Estimated by a model fitted to DFT

compound	theory	remark	work of separation [J/m²]
Bi2MgO6(100) on top of BeF2(10-10)	ML-r2SCAN+rVV10	-	1.6
Mg(0001) on top of Sr3P2O8(01-12)	ML-r2SCAN+rVV10	this method failed a lab check: work of separation	0.8
MoSi2(001) on top of Bi(0001)	ML-r2SCAN+rVV10	-	0.8
Mo2C(101) on top of MoO3(100)	ML-r2SCAN+rVV10	this method failed a lab check: work of separation	2.5
Ga(010) on top of corundum-structured In2O3(11−20)	ML-r2SCAN+rVV10	this method failed a lab check: a work of adhesion's change between two substrates	1.7
MoP(10-10) on top of CuBr(100)	ML-r2SCAN+rVV10	this method failed a lab check: work of separation	0.9
TlI(010) on top of Ca2SiO4(010)	ML-r2SCAN+rVV10	-	0.6
Cu(110) on top of ZrSe3(001)	ML-r2SCAN+rVV10	this method failed a lab check: work of separation	1.3